These notes report only estimates from a machine-learned model of what the named methods would give, not calculations or measurements. Some random noise has been added.

The short answer is that the estimated HSE06 defect-defect binding energy for a complex of an interstitial Pt atom and the Mg-on-Zn substitution at nearest-neighbour separation in ZnO (P63mc) (remark: all defects neutral) is 0.8 eV.
For a pair of adjacent defects in rutile SnO2 comprising an interstitial Ru atom and a single Co interstitial, the neutral binding energy (referenced to the two isolated neutral defects, positive if pairing is favoured) at the estimated HSE06 level of theory is about -0.48 eV.
Here the pair binding energy (neutral charge states, negative if unbound) for an interstitial Ni atom captured by a vacant As site in zinc-blende GaAs is given by estimated HSE06 as 2.62 eV.
In estimated HSE06, the defect-defect binding energy associated with substitutional Bi on the N site next to an interstitial Cl atom in BN (P63/mmc) (remark: all defects neutral) is 1.4 eV.
For the defect-pair binding energy (all species neutral, positive for attraction) of the C_O substitutional defect as a nearest neighbour of As at a site normally held by O in rock-salt MgO, estimated HSE06 yields about 1.37 eV.
The pair binding strength (energy by which the neutral pair lies below its separate neutral constituents) for S on the N sublattice and a single Zn interstitial in adjacent positions in the wurtzite AlN lattice, according to estimated HSE06, is 0.6 eV.
With estimated HSE06, the defect-pair binding energy (all species neutral, positive for attraction) for the nearest-neighbour configuration of a single Al interstitial and one Cr atom in an interstitial position in bulk 2H-WSe2 is about 0.4 eV.
Estimated HSE06 binding energy for the Ru-on-Hf substitution and Sn at a site normally held by Hf on neighbouring sites in polar orthorhombic HfO2 (remark: all defects neutral): about 0.66 eV.
For the nearest-neighbour pair of O occupying one N site and Fe occupying one Al site in AlN, estimated HSE06 gives the neutral binding energy (referenced to the two isolated neutral defects, positive if pairing is favoured) as about 0.9 eV.
Our estimated HSE06 estimate of the complex binding energy (sum of the two neutral formation energies minus that of the neutral pair) for a defect pair in cuprite Cu2O with Pt occupying one Cu site next to F occupying one O site is 2.23 eV.
Evaluating the neutral-state binding energy for Sc on the Zn sublattice directly beside substitutional Au on the Zn site in InGaZnO4 (P2/m) with estimated HSE06 gives 2.3 eV.
Q: What is the estimated HSE06 neutral-pair binding energy (positive when the pair is more stable than its separate neutral parts) for a single Ru interstitial in the first coordination shell of Pd on the Zr sublattice in ZrO2 (P21/c)? A: 5.47 eV.
For a system consisting of a single Pd atom replacing Si immediately neighbouring the Fe_i defect in α-quartz SiO2 (remark: all defects neutral), the estimated HSE06 defect-defect binding energy is about 7.7 eV.
In the case of one Ti atom in an interstitial position and substitutional Si on the S site side by side in zinc-blende ZnS, the neutral-state binding energy from estimated HSE06 is 5.2 eV.
Density functional theory with estimated HSE06 puts the pair binding energy (energy of the isolated neutral defects minus that of the neutral pair) for a complex of an extra H atom between lattice sites and the Pd_i defect at nearest-neighbour separation in SnO (P4/nmm) at 1.20 eV.
